Machine-learning estimates, not calculations

monoclinic ZrO2, Mo(i) migration, 1+ charge state by estimated HSE06 hybrid DFT => migration barrier 2.68 eV
4H-SiC, complex formed by a Ti-on-C substitution and a Cl-on-Si substitution by estimated HSE06 hybrid DFT => pairing energy for Cl(Si)⁰ + Ti(C)⁰ → (Cl(Si)-Ti(C))⁰ (energy released on pairing) 2 eV
theta-Al2O3, complex formed by a Mn interstitial defect and a C-on-O substitution by ML-HSE06 hybrid DFT (remark: shallow levels aren't counted) => (+6/+5) transition level below the conduction band 6.2 eV
monoclinic HfO2 (space group #14), complex formed by a Na interstitial defect and a Sc-on-Hf substitution by surrogate HSE06 hybrid DFT => pairing energy for neutral pair from neutral constituents (energy released on pairing) 5.48 eV
aluminum nitride (AlN), complex formed by a Ni interstitial defect and a Ge-on-Al substitution by surrogate HSE06 hybrid DFT => pairing energy for Ge(Al)⁻¹ + Ni(i)⁰ → (Ge(Al)-Ni(i))⁻¹ (energy released on pairing) 0.8 eV
gallium nitride (GaN), complex formed by a Cr interstitial defect and a Cu-on-Ga substitution by estimated HSE06 hybrid DFT (remark: shallow levels aren't counted) => (+1/0) donor level above the valence band 1.56 eV
wurtzite BeO (space group P63mc), Se on O's site next to Zr on Be's site by ML-HSE06 hybrid DFT => pairing energy for EF = Ev + Eg/2 (energy released on pairing) 0.54 eV
molybdenite (MoS2) (space group #194), complex formed by a W-on-Mo substitution and a Ta-on-Mo substitution by surrogate HSE06 hybrid DFT => pairing energy for Ta(Mo)⁻¹ + W(Mo)⁰ → (Ta(Mo)-W(Mo))⁻¹ (energy released on pairing) -0.13 eV
anatase (TiO2), complex formed by a Be interstitial defect and a Mo-on-Ti substitution by ML-HSE06 hybrid DFT (remark: shallow levels aren't counted) => (+3/+2) triple donor level above the valence band 3.07 eV
InGaAs2 (space group P-4m2), Ti migration by the interstitial mechanism, ordered zinc-blende, charge 0 by ML-estimated r2SCAN meta-GGA => migration barrier 0.84 eV
hexagonal GeO2, complex formed by a Na-on-Ge substitution and a Ba-on-Ge substitution by ML-HSE06 hybrid DFT => pairing energy for Ba(Ge)⁰ + Na(Ge)⁻¹ → (Ba(Ge)-Na(Ge))⁻¹ (energy released on pairing) 3.39 eV
α-quartz SiO2, complex formed by a Sc-on-Si substitution and a P-on-Si substitution by estimated HSE06 hybrid DFT => pairing energy for P(Si)⁺¹ + Sc(Si)⁰ → (P(Si)-Sc(Si))⁺¹ (energy released on pairing) 0.69 eV